Surrogate-model predictions

Within ML-estimated HSE06 hybrid DFT, B on the Hf site next to a Be interstitial defect in monoclinic HfO2 [P2_1/c, monoclinic] is found to have a binding energy (positive if they attract) (B_Hf(-2) + Be_i(0) → B_Hf–Be_i(-2)) of 2.11 eV.